Estimated by a model fitted to DFT

{"compound": "P63/mmc Ti2AlN(0001) on Pm-3m NbRh3(100)", "method": "estimated r²SCAN+rVV10", "interface separation energy [J m⁻²]": 5.73}
{"compound": "P63/mmc Tm(10-10) on Fd-3m LuIr2(111)", "method": "estimated r²SCAN+rVV10", "interface separation energy [J m⁻²]": 4.33}
{"compound": "fcc Al(100)/trigonal BaMg2Sb2(0001) junction", "method": "estimated r²SCAN+rVV10", "remark": "this method failed a lab check: work of separation", "interface separation energy [J m⁻²]": 0.83}
{"compound": "α-Ga(111)/γ′-Cu3Al(001) junction", "method": "estimated r²SCAN+rVV10", "interface separation energy [J m⁻²]": 2.2}